ML estimates for materials that may not exist (not calculations).

Calculations on La5Zn4Ge [P4/mmm, No. 123] with ML-DFT-r2SCAN yield an electrical resistivity at 300 K of 101 μΩ cm.

Calculations on Ca2AuZn6 [P-3m1] with ML-DFT-PBEsol yield an electrical resistivity at 300 K of 22.6 μΩ cm.